compound	symmetry	case	method	remark	result
MnHfO3	Pnma	-	ML-PBEsol+U	-	static εr 46.4
monoclinic C₉H₇NO₄Zn	C2/c	substitutional F impurity at the O site	ML-r2SCAN+rVV10 with HSE06 band edges	further charges may be stable	(+1/0) donor level above the valence band 3.09 eV
trigonal NbFeRbO₆	P312	-	ML-r2SCAN+U	-	conduction-band effective mass 4.8 m_0
melt-quenched amorphous 70HfO₂·30WO₃	-	-	ML-r2SCAN with HSE06's shift	a learned potential made the glass; this method failed a lab check	predicted Tauc-plot optical bandgap 4.15 eV
cubic Ag₃Mg₄CsSb₄	P4̄3m	-	ML-r2SCAN+rVV10	-	bulk modulus K 46.8 GPa
orthorhombic Ir₆TaMg₅	Immm	-	ML-r2SCAN	-	Drude plasma energy ħΩ_p 5.56 eV
orthorhombic Al₄KIO₉	Pmn2₁	-	ML-HSE06	-	electronic dielectric constant 2.92
monolayer TiS3 on Co(0001)	-	-	ML-r2SCAN+rVV10	-	unrelaxed work of separation W_sep 2.47 J m-2